# Output of a DFT surrogate for real and hypothetical materials

Within ML-DFT-HSE06, orthorhombic Y₂Bi₃TeIrAu₂ in Pmn2₁ is found to have an estimated bandgap of 0.00 eV.

YbSc7Tl8O24 in P-6 was studied in ML-G0W0 with spin-orbit coupling, where its estimated bandgap equals 2.17 eV.